Surrogate-model predictions

Within ML-HSE06, C at a site normally held by Ga and Ni at an interstitial site on neighbouring sites in CuAu-I ordered InGaAs2 (P-4m2) (an ordered alloy) is found to have a binding energy (positive if they attract) (C_Ga(+1) + Ni_i(0) → C_Ga–Ni_i(+1)) of 0.31 eV. Substitutional Sc on the Si site as a nearest neighbour of Lu occupying one Si site in orthorhombic Si2N2O was studied in estimated HSE06, where its binding energy (Fermi level at the valence band's top) equals 0.68 eV.